Estimates from a network trained on simulations for real and hypothetical materials.

VTa3Pt12 (P4/mmm) was studied in ML-r²SCAN, where its ħω_p equals 2.48 eV.
Within ML-r²SCAN, the (001) surface of IrPrGe<sub>2</sub> (Immm) is found to have a meta-GGA (r2SCAN) adsorption energy for *F of -2.47 eV.
Within ML-r²SCAN, the (211) surface of BaGeO<sub>3</sub> (barium germanate) (Pm-3m) is found to have an IP of 5.80 eV.
Within ML-r²SCAN, the (101) surface of BaMg10Ga2 (Fmmm) is found to have a surface energy γ of 0.74 J m-2.
PtMg<sub>6</sub> (P-1) was studied in ML-r²SCAN, where its estimated electronic band gap equals 0.00 eV.
NiGeN<sub>4</sub>O<sub>4</sub>F<sub>8</sub> (P-6m2) was studied in ML-HSE, where its estimated electronic band gap equals 3.25 eV.
Within an ML model of a dielectric-dependent hybrid+SOC, the junction between LaLu<sub>0.5</sub>Ga<sub>0.5</sub>O<sub>3</sub> and lanthanum scandate on SrTiO<sub>3</sub>(001) (remark: this method failed a lab check) is found to have a valence band offset of LaGa<sub>0.5</sub>Lu<sub>0.5</sub>O<sub>3</sub> with respect to LaScO<sub>3</sub> of 0.18 eV.
Within ML-DD-RSH-CAM, K<sub>2</sub>SO<sub>3</sub> (potassium sulfite) (P-3m1) is found to have an estimated electronic band gap of 9.03 eV.
Within ML-r²SCAN, the (100) surface of RbYSe<sub>2</sub>O<sub>6</sub> (Pa-3) is found to have an IP of 5.94 eV.
Within an ML model of a learned potential, Si<sub>0.75</sub>Sc<sub>0.17</sub>Y<sub>0.08</sub>O<sub>x</sub>N<sub>y</sub> glass (N/(N+O) = 0.15) is found to have a density (d) of 2.82 g/cm3.
Within ML-r²SCAN, In<sub>0.79</sub>Ga<sub>0.12</sub>Zn<sub>0.09</sub>O<sub>1.45</sub> glass (remark: a learned potential made the glass) is found to have a static k value of 15.5.
a film of dicobalt silicide on cadmium telluride (001) was studied in ML-r²SCAN, where its interfacial energy γ equals 1.54 J m-2.
Within ML-r2SCAN+rVV10, SnTiS<sub>3</sub> (Pnma) (evaluated at temperature T = 300 K) is found to have an isotope-pure lattice thermal conductivity (LTC) of 1.60 W/(m·K).
Gd<sub>2</sub>NCl (R-3m) was studied in ML-GGA-PBEsol, where its intrinsic resistivity at 300 K equals 39.5 uOhm cm.
La<sub>Ba</sub> in Bi<sub>2</sub>CaBa<sub>2</sub> (Cmc2<sub>1</sub>) (growth conditions giving the lowest defect formation energy) was studied in ML-r2SCAN+rVV10 with HSE06 band edges (remark: further charges may be stable), where its defect formation energy at mid-gap equals 0.35 eV.
The (211) surface of Ir<sub>2</sub>VLi (Fm-3m) was studied in ML-r2SCAN+rVV10, where its surface energy γ equals 3.25 J m-2.
Within ML-HSE, Te<sub>0.8</sub>Mg<sub>0.2</sub>O<sub>x</sub>N<sub>y</sub> glass (N/(N+O) = 0.19) (remark: a learned potential made the glass) is found to have an estimated energy gap including band tails of 3.00 eV.
Within ML-r²SCAN, CuPt2TiO7 (P-1) is found to have an electron effective mass m* of 3.7 m_e.
the junction between lead hafnate and Pb<sub>0.5</sub>Sr<sub>0.5</sub>SnO<sub>3</sub> on PbHf<sub>0.5</sub>Ti<sub>0.5</sub>O<sub>3</sub>(001) was studied in an ML model of a dielectric-dependent hybrid+SOC (remark: this method failed a lab check), where its valence band offset of PbHfO<sub>3</sub> with respect to Sr<sub>0.5</sub>Pb<sub>0.5</sub>SnO<sub>3</sub> equals 0.40 eV.
Within ML-r²SCAN, Pd3CuSb8 (P4mm) is found to have a bulk modulus B of 87 GPa.
Within ML-r2SCAN, quasi-harmonic to first order, Ag<sub>2</sub>Ni (Immm) is found to have an average linear CTE at room temperature (r2SCAN) of 17.6 ppm/°C.
Within ML-PBEsol+SOC, Au<sub>9</sub>InZr<sub>6</sub> (Ibca) is found to have an intrinsic resistivity at 300 K of 73 uOhm cm.
Within an ML model of a dielectric-dependent hybrid+SOC, the junction between potassium niobate and LaSc<sub>0.75</sub>Al<sub>0.25</sub>O<sub>3</sub> on Ba<sub>0.5</sub>Pb<sub>0.5</sub>TiO<sub>3</sub>(001) (remark: this method failed a lab check) is found to have a valence band offset of KNbO<sub>3</sub> with respect to LaAl<sub>0.25</sub>Sc<sub>0.75</sub>O<sub>3</sub> of 0.02 eV.
Within an ML model of the study of a defect (r2SCAN, against HSE06's band edges), C<sub>i</sub> in IrN<sub>2</sub> (iridium pernitride) (P2<sub>1</sub>/c) (remark: further charges may be stable) is found to have an E<sub>form</sub> (mid-gap Fermi level, growth conditions favoring the defect) of 5.71 eV.